ML estimates for real and hypothetical materials (not first-principles results).

Crystal & Functional & Remark & Density [g/cm³] \\
\hline
(Ta$_2$O$_5$)$_{0.386}$(TiO$_2$)$_{0.571}$(Y$_2$O$_3$)$_{0.043}$ glass & ML-r²SCAN+rVV10 & a learned potential made the glass & 6.30 \\
amorphous W$_{0.58}$Ta$_{0.38}$Al$_{0.04}$O$_{2.75}$ & ML-r²SCAN+rVV10 & a learned potential made the glass & 5.91 \\
amorphous As12S51Se37 & ML-r²SCAN+rVV10 & a learned potential made the glass & 3.15 \\
amorphous SiZrO$_{x}$ (Si:Zr = 53:47) & ML-r²SCAN+rVV10 & a learned potential made the glass & 3.65 \\
amorphous Hf$_{0.53}$Si$_{0.27}$B$_{0.13}$Nb$_{0.07}$O$_{1.97}$ & ML-r²SCAN+rVV10 & a learned potential made the glass & 6.11 \\
amorphous yttrium titanium lanthanum hafnium oxynitride (Y$_{0.37}$Ti$_{0.26}$La$_{0.19}$Hf$_{0.18}$O$_{0.688}$N$_{0.688}$) & ML-r²SCAN+rVV10 & a learned potential made the glass & 5.98 \\
amorphous zirconium aluminum hafnium oxynitride (Zr$_{0.44}$Al$_{0.3}$Hf$_{0.26}$O$_{0.74}$N$_{0.74}$) & ML-r²SCAN+rVV10 & a learned potential made the glass & 6.27 \\
amorphous Se$_{0.46}$S$_{0.39}$Y$_{0.15}$ & ML-r²SCAN+rVV10 & a learned potential made the glass & 3.75 \\
amorphous Zr62N30P8 & ML-r²SCAN & a learned potential made the glass & 6.31 \\
amorphous gallium indium tin oxide (In/(Ga+In+Sn) = 0.41, Sn/(Ga+In+Sn) = 0.14) & ML-r²SCAN+rVV10 & a learned potential made the glass & 6.20 \\
amorphous La$_{0.56}$Ta$_{0.44}$O$_{1.94}$ & ML-r²SCAN+rVV10 & a learned potential made the glass & 7.15 \\
Pb$_{38}$Ta$_{17}$Mo$_3$B$_{42}$ glass & ML-r²SCAN & a learned potential made the glass & 9.79 \\